Estimated by a model fitted to DFT

Calculations on As_N-Mo_Ga in wurtzite gallium nitride (P6_3mc) with ML-estimated HSE06 (remark: shallow levels aren't counted) yield a transition level ε(+2/+1) measured from the VBM of 1.51 eV.
With estimated HSE06, we obtain for C on O's site next to Cd on Hf's site in monoclinic HfO2 (P21/c) (remark: shallow levels aren't counted) a transition level ε(0/-1) measured from the VBM of 3.49 eV.
With ML-predicted HSE06, we obtain for Mn_Al-Mn_Al in 2H-aluminum nitride (remark: shallow levels aren't counted) a transition level ε(0/-1) measured from the VBM of 2.37 eV.
With ML-HSE06, we obtain for Hf_Si-Cr_i in quartz (silica) (P3_221) (remark: shallow levels aren't counted) a transition level ε(0/-1) measured from the VBM of 6.93 eV.
With ML-HSE06, we obtain for Ge on C's site next to a vacancy of Si in 3C-SiC (F-43m) (remark: shallow levels aren't counted) a transition level ε(0/-1) measured from the VBM of 1.53 eV.
Calculations on Al_Ga-Fe_Ga in zinc-blende gallium arsenide with surrogate HSE06 (remark: shallow levels aren't counted) yield a transition level ε(0/-1) measured from the VBM of 0.5 eV.
With surrogate HSE06, we obtain for As on Ce's site next to Te on O's site in ceria (CeO2) (Fm-3m) (remark: shallow levels aren't counted) a transition level ε(+3/+1) measured from the VBM of 1.35 eV.
With ML-estimated HSE06, we obtain for La_In-N_O in cubic indium oxide (remark: shallow levels aren't counted) a transition level ε(0/-1) measured from the VBM of 2.05 eV.